Formula  Symmetry  System  Method  Remark  Result
SrZn2MoN4  Ama2  (0 1 0)-oriented surface  ML-r2SCAN meta-GGA  -  surface energy 1.02 J m-2
junction between Ba0.5Pb0.5Hf0.75Ti0.25O3 and BiScO3, (001) orientation, at the in-plane lattice constant of KTaO3  -  -  an ML model of a dielectric-dependent hybrid + SOC  this method failed a lab check  VBO (Ba0.5Pb0.5Hf0.75Ti0.25O3 relative to BiScO3) -0.18 eV
glassy Mg57Mo43 (at.%)  -  -  ML-r2SCAN meta-GGA  a learned potential made the glass; the modulus is about 15% above a fully relaxed glass's  E 73 GPa
Y2O3–HfO2 glass (55 mol% Y2O3, 45 mol% HfO2)  -  -  ML-r2SCAN meta-GGA  a learned potential made the glass  ε(0) 19.0